# Learned estimates of DFT results for real and hypothetical materials

At the ML-HSE06 level, MnPdO4 (P21/c, monoclinic) shows a predicted band-gap energy of 1.35 eV.
At the ML-HSEsol level, ZnBe23Mg8Se32 (P-42m, tetragonal) shows a predicted band-gap energy of 3.60 eV.
According to ML-HSE06, Ga3SbO7 (Cmcm, orthorhombic) has a predicted band-gap energy of 3.55 eV.
At the ML-HSE06 level, CdPdTl2Br6 (C2/m, monoclinic) shows a predicted band-gap energy of 2.11 eV.
According to ML-HSE06, Sr2MgSiSnSe2S4 (P-1) has a predicted band-gap energy of 2.65 eV.
At the ML-HSEsol level, Hg7CaK24Br40 (I-4m2, tetragonal) shows a predicted band-gap energy of 3.31 eV.
At the ML-HSE06 level, WAcN3 (Amm2, orthorhombic) shows a predicted band-gap energy of 1.27 eV.
At the ML-HSE06 level, AlGaEuSe4 (P4/nbm, tetragonal) shows a predicted band-gap energy of 2.00 eV.
At the ML-HSE06 level, Ge3As2Se3 (C2, monoclinic) shows a predicted band-gap energy of 1.42 eV.
At the ML-HSE06 with spin-orbit coupling level, CdTeS3 (Pna21) shows a predicted band-gap energy of 2.28 eV.
At the ML-HSE06 level, PtHF6 (C2/m, monoclinic) shows a predicted band-gap energy of 1.92 eV.
At the ML-HSE06 level, Fe2Cd3BeAs2S4 (Pmn21, orthorhombic) shows a predicted band-gap energy of 1.27 eV.
According to ML-PBE0, HfGeO4 (Pmc21, orthorhombic) has a predicted band-gap energy of 5.52 eV.
According to ML-DD-r²SCANH, Al3Zn2Mg2Li3S10 (P21, monoclinic) has a predicted band-gap energy of 5.59 eV.
According to ML-HSE06, NaCa2Cl5 (Cmcm) has a predicted band-gap energy of 6.64 eV.
According to ML-HSE06, Cu3FeCa6N6 (Cm, monoclinic) has a predicted band-gap energy of 1.12 eV.
According to ML-HSE06, YHSe (P63/mmc) has a predicted band-gap energy of 2.64 eV.
At the ML-HSE06 level, AlY5Ge2 (I4/mcm, tetragonal) shows a predicted band-gap energy of 0.00 eV.
At the ML-HSE06 level, Ba2LaF6 (Immm) shows a predicted band-gap energy of 0.03 eV.
At the ML-HSE06 level, SnV4Se8 (R-3m, rhombohedral) shows a predicted band-gap energy of 0.00 eV.
At the ML-HSE06 level, CuLuBaSe2S (Cmcm, orthorhombic) shows a predicted band-gap energy of 1.84 eV.
According to ML-HSE06, GaGeO2N (C2/m) has a predicted band-gap energy of 3.55 eV.
According to ML-GW (G0W0 from HSE06), SbAsSe3 (C2, monoclinic) has a predicted band-gap energy of 1.47 eV.
At the ML-HSE06 level, AlZnGe5P3 (Imm2, orthorhombic) shows a predicted band-gap energy of 0.82 eV.